Q: What does ML-r2SCAN+rVV10 give for silicon aluminum germanium oxynitride glass (Si0.53Al0.37Ge0.1O0.726N0.726) (remark: a learned potential made the glass)?
A: The density (d) is 3.13 g/cm³.

Q: What does ML-r2SCAN+rVV10 give for amorphous As79Al21 oxide (remark: a learned potential made the glass)?
A: The density (d) is 3.79 g/cm³.

Task: estimate the ML-DFT (r2SCAN) result for non-crystalline Ni–Cu–Sn (50 at.% Ni, 42 at.% Cu and 8 at.% Sn) (remark: a learned potential made the glass).
Answer: density (d) 9.06 g/cm³

Q: What does ML-r2SCAN+rVV10 give for yttrium aluminum oxynitride glass (Y0.63Al0.37O1.327N0.115) (remark: a learned potential made the glass)?
A: The density (d) is 4.50 g/cm³.